{"compound": "monolayer GeSe on Td-MoTe2", "method": "ML-r²SCAN+rVV10 with HSE06 band edges", "remark": "this method failed a lab check", "n-type SBH [eV]": 1.5}
{"compound": "TaNb2Sn", "space_group": "Ama2", "system": "(120) surface", "method": "ML-DFT (r2SCAN)", "WF [eV]": 4.0}
{"compound": "calcium aluminum oxide (CaAl2O4)", "space_group": "P2_1/m", "system": "Mn_Al center, defect formation energy minimized over growth conditions", "method": "ML-r²SCAN with HSE06 band edges", "remark": "further charges may be stable", "E_form (EF at midgap) [eV]": 0.5}
{"compound": "C2/m Al2O3(100) on P-3m1 CaO2H2(0001)", "method": "ML-r²SCAN+rVV10", "remark": "this method failed a lab check", "work of interfacial separation [J m⁻²]": 0.6}
{"compound": "Cu2As/SiGe(001) Schottky junction", "method": "ML-DFT (r2SCAN)", "interface energy E_int [J m⁻²]": 0.4}
{"compound": "YNi4Ga8", "space_group": "I4/mmm", "method": "ML-r²SCAN, from the Fermi surface", "mean plasma frequency [eV]": 4.4}
{"compound": "YAl/Al2O3 gate stack", "method": "ML-DFT (r2SCAN)", "remark": "a learned potential made the glass", "work of separation W_sep without relaxation [J m⁻²]": 2.7}
{"compound": "zinc sulfide (ZnS)", "space_group": "P3m1", "system": "Li_Zn center, defect formation energy minimized over growth conditions", "method": "ML-r²SCAN with HSE06 band edges", "remark": "further charges may be stable", "E_form (EF at midgap) [eV]": -0.2}
{"compound": "ML ZrNCl/CuZn(110)", "method": "ML-r²SCAN+rVV10 with HSE06 band edges", "remark": "this method failed a lab check", "n-type SBH [eV]": 0.3}
{"compound": "In0.3125Ga0.6875As0.75Sb0.25/GaAsSb (Sb content 25%) heterostructure on In0.375Al0.625As(001)", "method": "ML-HSE06 with spin–orbit coupling", "remark": "this method failed a lab check", "Ev(first layer) - Ev(second layer) [eV]": 0.1}
{"compound": "CsK2Ho(AsO4)2", "space_group": "P-3m1", "system": "V_O center, defect formation energy minimized over growth conditions", "method": "ML-r²SCAN with HSE06 band edges", "remark": "further charges may be stable", "E_form (EF at midgap) [eV]": 0.6}
{"compound": "KVF4·2H2O", "space_group": "C2/c", "system": "temp. 300 K", "method": "ML-r²SCAN+U", "κL (isotopically pure) [W/m-K]": 1.2}
{"compound": "Si0.89Bi0.05Sn0.06O0.679N0.864 glass", "method": "ML-r²SCAN+rVV10", "remark": "a learned potential made the glass", "per-atom formation energy [eV/atom]": -1.7}
{"compound": "zirconium zinc nitride (Zr2ZnN)", "space_group": "P6_3/mmc", "method": "ML-DFT (r2SCAN)", "bulk elastic modulus [GPa]": 138}
{"compound": "P63/mmc Re(0001) on P63/mmc Zr3Al3C5(0001)", "method": "ML-r²SCAN+rVV10", "remark": "this method failed a lab check", "work of interfacial separation [J m⁻²]": 3.6}
{"compound": "amorphous Al53Ru47 oxynitride with 9% N", "method": "an ML model of a learned potential", "ρ_mass [g/cm³]": 4.0}
{"compound": "CaAg4PN", "space_group": "R-3m", "method": "ML-DFT (r2SCAN)", "heat of formation [eV/atom]": -0.2}
{"compound": "Sb11Ge9Se80 glass", "method": "ML-hybrid DFT (HSE06)", "remark": "a learned potential made the glass", "estimated E_gap (excl. tail states) [eV]": 2.0}
{"compound": "Zn2SeS", "space_group": "R3m", "system": "F_Se center, defect formation energy minimized over growth conditions", "method": "ML-r²SCAN with HSE06 band edges", "remark": "further charges may be stable", "E_form (EF at midgap) [eV]": 1.0}
{"compound": "cubic Cu3NbSe4(100)/cubic LiI(100) interface", "method": "ML-r²SCAN+rVV10 with HSE06 band edges", "Ev(film) - Ev(substrate) [eV]": 0.8}
{"compound": "VNi2S3 (2L)", "method": "ML-r²SCAN+rVV10", "remark": "this method failed a lab check", "interlayer separation energy [J m⁻²]": 0.37}
{"compound": "Sc2Ga", "space_group": "P63/mmc", "system": "(0001) surface", "method": "ML-DFT (r2SCAN)", "WF [eV]": 2.8}
{"compound": "DyNi12B6", "space_group": "R-3m", "method": "ML-DFT (PBEsol)", "remark": "4f levels left out", "estimated band gap [eV]": 0.0}
{"compound": "amorphous Sb16Ge27Nb57", "method": "ML-r²SCAN with HSE06's shift", "remark": "a learned potential made the glass; this method failed a lab check", "estimated Tauc gap [eV]": 2.5}
{"compound": "La10Sb3Te3", "space_group": "P-62m", "method": "ML-r²SCAN+rVV10", "rigidity modulus [GPa]": 30}
{"compound": "indium arsenide (InAs)", "space_group": "P6_3mc", "system": "Ni_In center", "method": "ML-r²SCAN+rVV10 with HSE06 band edges", "remark": "further charges may be stable", "acceptor ionization energy (0/-1) [eV]": 0.2}
{"compound": "Cs12Tl8Br9Cl27", "space_group": "P4_2/m", "method": "ML-hybrid DFT (HSE06)", "high-frequency dielectric constant ε∞": 3.2}
{"compound": "Pr5Si2O8(SeO3)3F", "space_group": "P-1", "system": "N on O's site", "method": "ML-hybrid DFT (HSE06)", "remark": "further charges may be stable; 4f levels left out", "(+1/0) charge transition level above the VBM [eV]": 1.5}
{"compound": "51.2MgO–32.6SiO2–16.3Sc2O3 glass (mol%)", "method": "ML-DFT (r2SCAN)", "remark": "a learned potential made the glass", "ΔE_form [eV/atom]": -3.1}
{"compound": "ScNiSi5", "space_group": "P4/mmm", "system": "(101) surface", "method": "ML-DFT (r2SCAN)", "surface energy γ [J m⁻²]": 1.0}
{"compound": "Fr2Ni2Ag2SnGeS8", "space_group": "P-1", "method": "ML-DFT (r2SCAN)", "average linear thermal expansivity at room temperature [ppm/°C]": 18}
{"compound": "Sb2OS2", "space_group": "P2_1/c", "system": "temp. 300 K", "method": "ML-DFT (r2SCAN)", "κL (isotopically pure) [W/m-K]": 1.8}